# Predictions of a model fitted to DFT for materials that may not exist (not simulated directly)

When an Al0.1875Ga0.8125As/Si0.34375Ge0.5625Sn0.09375 heterostructure on GaAs(110) is calculated with ML-HSE06 + spin-orbit coupling (remark: this method failed a lab check), the hole barrier from the first layer into the second is -0.6 eV.